Neural-network predictions for known or invented materials:

With ML-r2SCAN+rVV10, we obtain for monoclinic C8H5NiS5 (P2_1, No. 4) a m*_DOS (electrons) of 6.6 m_0.

Calculations on monoclinic As2GeHgO8 (C2/m, No. 12) with ML-r²SCAN yield a m*_DOS (electrons) of 0.39 m_0.